Wherever a method is named below, the value is a machine-learned estimate of what it would give, not a calculation or measurement. Some random noise has been added.

At the ML-estimated hybrid DFT (HSE06) level, the binding energy E_b (energy released on pairing) for neutral pair from neutral constituents for a Ca–As defect pair (CaBe–AsO) in bromellite (beryllium oxide) is about -0.2 eV.
Our ML-estimated hybrid DFT (HSE06) estimate of the binding energy of the complex for neutral pair from neutral constituents (energy cost of separating the pair) for the B<sub>Si</sub>–Ru<sub>Si</sub> center in diamond cubic Si is 0.37 eV.
System: CuAu(101) on SiC(10-10) (4H structure) with an amount of Mn equivalent to 0.85 ML trapped beneath the film (remark: this method failed its lab check); functional: ML-estimated r²SCAN+rVV10; work of separation (relaxed separated slabs minus the joined interface, per unit area, with the impurity on its preferred side): 3.1 J/m^2.
The relaxed work of separation (impurity left on the energetically preferred surface) that ML-estimated DFT (r2SCAN) assigns to Ti(0001) on AlF3(10-10) (rhombohedral trifluoride structure) with S at 9.2 atoms per nm² trapped beneath the film (remark: not checked against measurements) is 0.3 J/m^2.
Method: ML-estimated DFT (r2SCAN); property: best-site segregation energy (interface minus semiconductor interior); structure: a single N atom replacing Si located at the Si(001)/Mo (bcc) boundary (remark: an idealized interface); value: -2.35 eV.
Method: ML-estimated hybrid DFT (HSE06); property: binding energy (neutral pair from neutral constituents, > 0 is attractive); structure: the complex formed by the manganese interstitial and boron-site beryllium in zinc-blende boron nitride; value: 5.54 eV.
Q: What is the ML-estimated hybrid DFT (HSE06) binding energy of the complex (> 0 is attractive) for neutral pair from neutral constituents for the Ca_{Ge}–O_{i} complex in zinc blende Si0.5Ge0.5 (F-43m, ordered alloy phase)? A: about 1.90 eV.
The ML-estimated DFT (r2SCAN) data give the interfacial work of separation (both surfaces relaxed, impurity retained by the one that binds it more strongly) for NiAl(110) bonded to WB(112) (α-MoB structure) with Cl at 12.1 atoms per nm² in between (remark: not checked against measurements) as 0.97 J/m^2.
ML-estimated hybrid DFT (HSE06) predicts the pairing energy for neutral defects (positive means attraction) for cadmium-site tungsten complexed with the oxygen interstitial in cubic CdTe to be 3.1 eV.
[ML-estimated DFT (r2SCAN)] The solute segregation energy (energy with the dopant at its preferred interface site less that with it in the semiconductor) for Sb on a host lattice site in the interfacial region of Nb/Si(110) (remark: an idealized interface) is about -1.1 eV.
Entry for the B-on-Si substitution at the boundary between SiGe(001) and a film of Sr5Ge3 (relaxed from COD 8101451) (remark: an idealized interface): ML-estimated DFT (r2SCAN) best-site segregation energy (interface minus semiconductor interior) = -0.4 eV.
Question: For As on Sc's site next to Ca on Sc's site in cubic Sc2O3 (Ia-3), what is the binding energy (positive if they attract) (between neutral defects) in ML-estimated hybrid DFT (HSE06)? Answer: 4.9 eV.
According to ML-estimated r²SCAN+rVV10, the work of separation after relaxation for the Ta(110)/In2O3(110) (bixbyite structure) boundary decorated with B at 6.9 atoms per nm² (remark: this method failed a lab check: a work of adhesion's change between two substrates) equals 2.9 J/m^2.
The predicted segregation energy (best interface site versus semiconductor bulk, negative values favour pile-up) for a single N atom replacing Si in the interfacial region of Sn/Si(110) (remark: an idealized interface), using ML-estimated DFT (r2SCAN), is -2.1 eV.
